Machine-learning estimates, not calculations

estimated r2SCAN+rVV10 predicts that a film of In (110) on ZnP2 (001) (remark: this method failed a lab check: work of separation) has a work of separation of 0.74 J/m².
estimated r2SCAN+rVV10 gives a film of Rh (111) on GaAs (110) (remark: this method failed a lab check: work of separation) a work of separation of 2.62 J/m².
estimated r2SCAN+rVV10 gives TiAl (101) on top of MgWO4 (010) (remark: this method failed a lab check: a work of adhesion's change between two substrates) a work of separation of 1.44 J/m².
estimated r2SCAN+rVV10 predicts that a film of cubic GeTe (111) on SrAgP (10-12) has a work of separation of 0.94 J/m².
estimated r2SCAN+rVV10 gives I4/mcm Ni2B(110) on P42/nmc ZrO2(100) (remark: this method failed a lab check: work of separation) a work of separation of 1.98 J/m².
estimated r2SCAN+rVV10 gives a film of Sc2C (0001) on Co2MnSi (111) a work of separation of 3.57 J/m².
estimated r2SCAN+rVV10 gives P-3m1 Ti2O(0001) on P-4m2 HgCdTe2(100) [zincblende (110)] (remark: this method failed a lab check: work of separation) a work of separation of 2.4 J/m².
estimated r2SCAN+rVV10 predicts that a film of cubic ZrO2 (111) on OsAl2 (001) has a work of separation of 1.87 J/m².
estimated r2SCAN+rVV10 gives Li (110) on top of SnO (001) (remark: this method failed a lab check: a work of adhesion's change between two substrates) a work of separation of 0.66 J/m².
estimated r2SCAN+rVV10 gives a film of TaB2 (0001) on ZnGa2O4 (111) (remark: this method failed a lab check: work of separation) a work of separation of 3.73 J/m².
estimated r2SCAN+rVV10 gives a film of V2AlC (0001) on CoPt (001) a work of separation of 5.5 J/m².
estimated r2SCAN+rVV10 gives a film of MgPd (100) on ZnCl2 (110) (remark: this method failed a lab check: work of separation) a work of separation of 1.03 J/m².